Machine-learning estimates for materials that may not exist (not simulated directly)

ML-DFT (r2SCAN) run on tetragonal BaIr4Si4 (#86) finished: rigidity modulus = 68 GPa
ML-DFT (r2SCAN) run on orthorhombic Ca7ZrN6 (#60) finished: estimated band-gap energy = 2.15 eV
ML-DFT (r2SCAN) run on tetragonal Y2ScGa9 (#123) finished: rigidity modulus = 39.8 GPa
ML-r²SCAN+rVV10 run on orthorhombic Na3LaO3 (#38) finished: effective mass (holes) = 2.62 m0
ML-DFT (r2SCAN) run on monoclinic NaIn(SeO3)2 (#6) finished: electron effective mass m* = 0.87 m0
ML-hybrid DFT (HSE06) run on orthorhombic Sr2GaPN4 (#31), Ga on the N site (Ga_N) (remark: further charges may be stable) finished: charge-state transition level (0/+1) referenced to the VBM = 1.41 eV
ML-DFT (r2SCAN) run on triclinic Ni2CoO6 (#2) finished: rigidity modulus = 53 GPa
ML-r²SCAN with HSE06's shift run on amorphous As17Ge7Se76 (remark: a learned potential made the glass; this method failed a lab check) finished: estimated Tauc-plot optical bandgap = 1.61 eV
ML-DFT (r2SCAN) run on crystalline MoTiN2/a-HfO2 interface (remark: a learned potential made the glass; this method failed a lab check) finished: Φ_m,eff = 3.83 eV
ML-DFT (r2SCAN) run on cubic CrIr7 (110) surface (#225) finished: surface formation energy = 3.05 J m⁻²
ML-r²SCAN, quasi-harmonic to first order run on hexagonal Co2Pd5 (#194) finished: r²SCAN orientation-averaged coefficient of linear thermal expansion at 300 K = 13.3 ppm/K
ML-r²SCAN+rVV10 with HSE06 band edges run on rhombohedral NaHoS2 (10-14)/cubic lanthanum hafnate (110) interface (remark: 4f levels left out) finished: valence-band edge of NaHoS2 above that of La2Hf2O7 = 1.78 eV
ML-r²SCAN+rVV10 run on cubic Sc2MnSe4 (#227) (remark: without LO-TO splitting) finished: maximum zone-center phonon frequency (no LO-TO splitting) = 296 cm-1
ML-r²SCAN with HSE06 band edges run on zinc oxide (0001) with a LaRh3 overlayer (remark: this method failed a lab check) finished: electron injection barrier = -0.47 eV
ML-G0W0 with spin-orbit coupling run on cubic La4C3 (#220) finished: estimated band-gap energy = 0.69 eV
ML-DFT (r2SCAN) run on amorphous aluminum hafnium silicon oxynitride (Hf/(Al+Hf+Si) = 0.22, Si/(Al+Hf+Si) = 0.2, N/(N+O) = 0.22) (remark: a learned potential made the glass) finished: low-frequency dielectric constant = 10.7
ML-r²SCAN with HSE06's shift run on amorphous Ga0.49Sn0.44Hf0.07O1.75 (remark: a learned potential made the glass; this method failed a lab check) finished: estimated Tauc-plot optical bandgap = 2.81 eV
ML-r²SCAN with HSE06 band edges run on SrZr4(PO4)6 (R-3), N on O's site (remark: further charges may be stable) finished: charge-state transition level (-1/0) referenced to the VBM = 2.65 eV
ML-r²SCAN+D3 run on amorphous As0.48Se0.52 (remark: a learned potential made the glass) finished: estimated band gap (tail states excluded) = 1.64 eV
ML-r²SCAN with HSE06 band edges run on ZrNbO4 (Cmmm), O vacancy, in the growth that favours it most (remark: further charges may be stable) finished: midgap formation energy = 1.94 eV
ML-DFT (r2SCAN) run on orthorhombic TiCoSi (#62) finished: estimated band-gap energy = 0.00 eV
ML-hybrid DFT (HSE06) run on monoclinic Mg3Zn4Cd2Te3S6 (#9), Cd interstitial (Cd_i) (remark: further charges may be stable) finished: charge-state transition level (0/+1) referenced to the VBM = 1.86 eV
ML-r²SCAN+rVV10 run on amorphous Ge25Te43S32 (remark: a learned potential made the glass) finished: formation energy E_f = -0.09 eV atom⁻¹
ML-DFT (r2SCAN) run on In in Ti at 750 K finished: Gibbs free energy of grain boundary segregation = -0.23 eV